Predictions of a model fitted to DFT

With ML-r²SCAN, we obtain for V16SiB7H8 (space group R3) an electrical resistivity at 300 K of 40.3 μΩ-cm.
With ML-r²SCAN+D3, we obtain for amorphous As43Si13Sb13S27Se4 (remark: a learned potential made the glass) a predicted energy gap excluding band tails of 1.56 eV.
With ML-r²SCAN, we obtain for TiNbGe (space group P4/nmm) a ΔH_f of -0.63 eV atom⁻¹.
With ML-r²SCAN+rVV10, we obtain for amorphous Ta59Ge20Al13Ni8 oxide (remark: a learned potential made the glass) an energy of formation ΔE_f of -2.74 eV atom⁻¹.
Calculations on Hf0.8Sc0.2O1.9 deposited on WSe2 monolayer with ML-r²SCAN with hybrid band edges (remark: a learned potential made the glass; this method failed a lab check) yield a conduction band offset (barrier for electrons) of 1.64 eV.
With ML-r²SCAN, we obtain for Gd2YGa2Co17Ru2 (space group Cm) a bulk modulus B_0 of 147 GPa.
With ML-r²SCAN, we obtain for Cs4NaSnWO3F9 (space group R3m) a predicted E_g of 4.45 eV.
With ML-r²SCAN, we obtain for YSc2SnN (space group P4/mmm) a plasma energy of 3.85 eV.
With ML-HSE06, we obtain for La3Nd2Zn5Sn2Te15Pb3 (space group Pmmn) (remark: 4f levels left out) a predicted E_g of 0.08 eV.
Calculations on RuIr5 (space group Cm) with ML-r²SCAN yield a bulk modulus B_0 of 367 GPa.
With ML-r²SCAN+rVV10 with HSE06 band edges, we obtain for the CaO2H2(0001)/AgIn5Se8(001) interface a valence band step from AgIn5Se8 to CaO2H2 of -0.70 eV.
Calculations on the (010) face of GaCrTiO6 (space group Cc) with ML-r²SCAN yield a specific surface energy of 0.76 J/m2.
Calculations on Mg migration by the vacancy mechanism in Mg5Ge3 (space group I4/mcm) (path: the easiest) with ML-r²SCAN on a learned potential's paths yield an activation energy for migration of 0.38 eV.
Calculations on ordered TiBr0.5Cl1.5 (space group Pmn21) with ML-r²SCAN+rVV10 yield a predicted E_g of 1.05 eV.
With ML-r²SCAN+rVV10, we obtain for La4NiSe2S (space group P2/m) a shear modulus μ of 32.5 GPa.
Calculations on a-SiO2/a-HfO2 (oxide layer: 50% Ra + 50% V) with ML-r²SCAN (remark: a learned potential made the glass; this method failed a lab check; the HfO2 is largely crystalline) yield a V_th shift of -0.764 V.
With ML-HSE06, we obtain for Mg2Sc2O5 (space group Cm) a predicted E_g of 5.57 eV.
With ML-r²SCAN+rVV10, we obtain for Ba2SnTe2O2 (space group P21/m) a predicted E_g of 1.16 eV.
With ML-r²SCAN with HSE06's shift, we obtain for amorphous Al59P26Nb15 oxide (remark: a learned potential made the glass; this method failed a lab check) a predicted optical band gap E_g from the Tauc plot of 4.60 eV.
With ML-r²SCAN+rVV10 with HSE06 band edges, we obtain for arsenic substituting for silicon in Sr2GaSiP (space group P21/m) (remark: further charges may be stable) a transition level ε(+/0) measured from the VBM of 0.41 eV.
With ML-r²SCAN, we obtain for PdHfO4 (space group Imma) an optical dielectric constant calculated with r2SCAN of 6.57.
Calculations on a film of V(100) on BeS(100), coincidence cell 3 with ML-r²SCAN+rVV10 (remark: this method failed a lab check) yield a separation work of 2.48 J/m2.
With ML-r²SCAN, we obtain for YAu on 4H-SiC(0001) a γ_int of 1.47 J/m2.
Calculations on Pt3Sn(111) on Hf-ended SrHfO3(101) (orthorhombic perovskite structure) with ML-r²SCAN+rVV10 with HSE06 band edges yield a Schottky barrier height for electrons of 3.24 eV.
With ML-r²SCAN, we obtain for Ba4TiNb3O12 (space group Im-3m) a shear modulus μ of 103 GPa.
With ML-r²SCAN+rVV10, we obtain for Mg2B2Se5 (space group P-3m1) (remark: without LO-TO splitting) a highest phonon wavenumber at q = 0 (without LO–TO splitting) of 858 1/cm.
Calculations on Ba3CaAlGa3Ge6 (space group I4mm) with ML-r²SCAN yield an average linear thermal expansion coefficient at room temperature of 17.2 ppm/°C.
Calculations on PdRu2O6 (space group P42/mnm) with ML-r²SCAN+U yield a plasma energy of 1.71 eV.
Calculations on a neutral yttrium vacancy in Y2AgOs3Si4 (space group P-4m2) (Y-rich) with ML-r²SCAN yield a ΔE_f of 4.64 eV.
With ML-r²SCAN+rVV10, we obtain for melt-quenched amorphous Ta66H34 (at.%, density 1.854 g/cm³) (remark: a learned potential made the glass) a Young's modulus of 151 GPa.
Calculations on Ca6Zr4Te4O5 (space group R-3m) with ML-r²SCAN+rVV10 yield a predicted E_g of 0.00 eV.
With ML-r²SCAN, we obtain for Y12Ge6Bi (space group Im-3) a plasma energy of 1.35 eV.